These calculated values have been blurred a little, so none is exact

We ran approximate r2SCAN on oxygen interstitial migration in 4H-SiC (P63mc) (q = -2) and found that its migration barrier in the (0 0 1) plane is 2.47 eV.
When antimony interstitial migration in wurtzite BeO (P63mc) (q = +3) is calculated with approximate r2SCAN (remark: In r2SCAN a form with the displaced host atom further from the guest, or the host further rearranged, lies up to 0.1 eV below the lowest compact form), the migration barrier in all three dimensions is 2.55 eV.
We ran approximate HSE06 on the (H_i–P_Ge) defect complex in diamond-cubic Ge (Fd-3m) and found that its pair binding energy (> 0 is attractive) for neutral pair from neutral constituents is 1.28 eV.
We ran approximate HSE06 on the (P_N–Mn_Ga) defect complex in wurtzite GaN and found that its pair binding energy (> 0 is attractive) for neutral pair from neutral constituents is 0.33 eV.
When V_Zr in tetragonal O4 Si1 Zr1 (I41/amd) is calculated with approximate HSE06 (remark: the host may rearrange around v_Zr(+1); a lower state of v_Zr(+1) may be missing; the host may rearrange around v_Zr(0)), the (+/0) charge transition level above the VBM is 1.33 eV.
We ran approximate HSE06 on C on Si's site next to S on Si's site in diamond cubic Si (Fd-3m) and found that its (+/0) charge transition level above the VBM is 0.76 eV.
When V_O in bixbyite Sc2O3 is calculated with approximate HSE06, the (+/0) charge transition level above the VBM is 4.93 eV.
When the (H_i–N_O) defect complex in sinoite (Si2N2O) is calculated with approximate HSE06, the pair binding energy (> 0 is attractive) for N_O^- + H_i^+ -> (N_O-H_i)^0 is 2.75 eV.
We ran approximate HSE06 on C on O's site next to Ga on Hf's site in HfZrO4 (Pc) (an ordered alloy) and found that its pair binding energy (> 0 is attractive) for C_O^2+ + Ga_Hf^- -> (C_O-Ga_Hf)^+ is 2.83 eV.
We ran approximate HSE06 on the (P_Ge–P_Ge) defect complex in alpha-quartz GeO2 and found that its pair binding energy (> 0 is attractive) for P_Ge^+ + P_Ge^+ -> (P_Ge-P_Ge)^2+ is -1.1 eV.
When N on O's site in θ-Al2O3 (C2/m) is calculated with approximate HSE06, the (2+/+) charge transition level above the VBM is 0.12 eV.
When the (Zn_Cu–Cl_O) defect complex in cubic Cu2 O1 (Pn-3m) is calculated with approximate HSE06 (remark: the host may rearrange around Cl_O–Zn_Cu(-1)), the (0/-) charge transition level above the VBM is 1.36 eV.